GaSb0.5625As0.4375/Ga0.625In0.375As heterostructure, strained to In0.375Ga0.625As (001) | ML-HSE06 + spin-orbit coupling (remark: this method failed a lab check) | VBO (first layer − the second layer): 0.50 eV
Al0.5In0.5As/Ga0.375In0.625P heterostructure, strained to InP (001) | ML-HSE06 + spin-orbit coupling (remark: this method failed a lab check) | VBO (first layer − the second layer): 0.02 eV
Ga0.625In0.375As/Al0.25Ga0.75P0.6875Sb0.3125 heterostructure, strained to In0.375Ga0.625As (001) | ML-HSE06 + spin-orbit coupling (remark: this method failed a lab check) | VBO (first layer − the second layer): -0.11 eV
In0.1875Al0.25Ga0.5625P/GaP heterostructure, strained to GaP (001) | ML-HSE06 + spin-orbit coupling (remark: this method failed a lab check) | VBO (first layer − the second layer): -0.04 eV
Al0.4375Ga0.5625As/GaAs0.3125Sb0.6875 on AlAs0.375P0.625(001) | ML-HSE06 + spin-orbit coupling (remark: this method failed a lab check) | VBO (first layer − the second layer): -1.17 eV
GaAs0.1875Sb0.8125/Al0.8125Ga0.1875As0.0625Sb0.9375 on GaSb(001) | ML-HSE06 + spin-orbit coupling (remark: this method failed a lab check) | VBO (first layer − the second layer): 0.37 eV
Sn/MgS on Ge(110) | ML-HSE06 + spin-orbit coupling (remark: this method failed a lab check) | VBO (first layer − the second layer): 2.54 eV
Cd0.8125Zn0.1875Se/In0.1875Al0.5Ga0.3125As heterostructure, strained to CdSe (001) | ML-HSE06 + spin-orbit coupling (remark: this method failed a lab check) | VBO (first layer − the second layer): -0.76 eV
Ge0.875Si0.125/Ge0.84375Si0.15625 heterostructure, strained to GaAs (001) | ML-HSE06 + spin-orbit coupling (remark: this method failed a lab check) | VBO (first layer − the second layer): 0.02 eV
GaP0.3125Sb0.6875/InP on Zn0.875Cd0.125Se(001) | ML-HSE06 + spin-orbit coupling (remark: this method failed a lab check) | VBO (first layer − the second layer): 1.00 eV
GaAs0.875Sb0.125/Al0.4375Ga0.5625As0.5625P0.4375 on GaAs(110) | ML-HSE06 + spin-orbit coupling (remark: this method failed a lab check) | VBO (first layer − the second layer): 0.63 eV
Ge0.1875Si0.8125/Sn0.0625Ge0.9375 heterostructure, strained to Si0.0625Ge0.9375 (001) | ML-HSE06 + spin-orbit coupling (remark: this method failed a lab check) | VBO (first layer − the second layer): -0.60 eV
Al0.9375In0.0625Sb/Ga0.5In0.5As heterostructure, strained to Hg0.5Mg0.5Se (001) | ML-HSE06 + spin-orbit coupling (remark: this method failed a lab check) | VBO (first layer − the second layer): 0.22 eV
Ga0.8125Al0.1875As/Ga0.6875Al0.3125As heterostructure, strained to GaAs (110) | ML-HSE06 + spin-orbit coupling (remark: this method failed a lab check) | VBO (first layer − the second layer): 0.07 eV
GaP0.5625As0.4375/Hg0.125Zn0.6875Cd0.0625Mg0.125S0.9375Se0.0625 heterostructure, strained to GaAs (110) | ML-HSE06 + spin-orbit coupling (remark: this method failed a lab check) | VBO (first layer − the second layer): 1.18 eV
GaAs/GaP0.1875As0.8125 heterostructure, strained to In0.125Al0.875As (001) | ML-HSE06 + spin-orbit coupling (remark: this method failed a lab check) | VBO (first layer − the second layer): 0.03 eV
AlSb/In0.9375Al0.0625As0.4375P0.5625 heterostructure, strained to GaAs (001) | ML-HSE06 + spin-orbit coupling (remark: this method failed a lab check) | VBO (first layer − the second layer): 0.76 eV
Ga0.0625In0.9375P/In0.625Al0.375As0.5625P0.4375 heterostructure, strained to GaAs (110) | ML-HSE06 + spin-orbit coupling (remark: this method failed a lab check) | VBO (first layer − the second layer): -0.09 eV
Cd0.9375Hg0.0625S/Al0.625In0.375P heterostructure, strained to ZnTe (001) | ML-HSE06 + spin-orbit coupling (remark: this method failed a lab check) | VBO (first layer − the second layer): -0.77 eV
CdTe0.625S0.375/Cd0.0625Mg0.9375Se0.375Te0.625 heterostructure, strained to CdTe (001) | ML-HSE06 + spin-orbit coupling (remark: this method failed a lab check) | VBO (first layer − the second layer): 0.48 eV
Ga0.3125In0.6875P/GaP0.0625As0.9375 heterostructure, strained to GaAs0.5Sb0.5 (001) | ML-HSE06 + spin-orbit coupling (remark: this method failed a lab check) | VBO (first layer − the second layer): -0.47 eV
InAs/In0.8125Al0.1875As0.5P0.5 heterostructure, strained to In0.0625Al0.375Ga0.5625As (001) | ML-HSE06 + spin-orbit coupling (remark: this method failed a lab check) | VBO (first layer − the second layer): 0.46 eV
In0.0625Al0.9375As0.1875P0.8125/ZnTe0.3125Se0.6875 heterostructure, strained to InP (110) | ML-HSE06 + spin-orbit coupling (remark: this method failed a lab check) | VBO (first layer − the second layer): -0.03 eV
Al0.25In0.75P/GaP0.1875As0.8125 heterostructure, strained to Ge (110) | ML-HSE06 + spin-orbit coupling (remark: this method failed a lab check) | VBO (first layer − the second layer): -0.39 eV